## Gd5Lu3O12 (I212121)
ML-r2SCAN meta-GGA results
electronic band gap at the r2SCAN level without SOC: 4.00 eV

## Ca2Pt5Au4Br (I4/mmm)
ML-r2SCAN meta-GGA results
−ε′/ε″ (633 nm): 0.14